Estimated by a model fitted to DFT

[estimated r2SCAN+rVV10] B2 YAg(110)/hexagonal Ti2InN(0001) junction: interfacial work of separation = 2.88 J/m^2
[estimated r2SCAN+rVV10] P3121 IrGe4(0001) on Pnnm Zr2Se(010): interfacial work of separation = 2.82 J/m^2
[estimated r2SCAN+rVV10] orthorhombic ZrGe2(021)/tetragonal ZnF2(100) junction (remark: this method failed a lab check: work of separation): interfacial work of separation = 0.64 J/m^2
[estimated r2SCAN+rVV10] Cmcm BaPdS2(110) on I41/amd ScPO4(100): interfacial work of separation = 0.53 J/m^2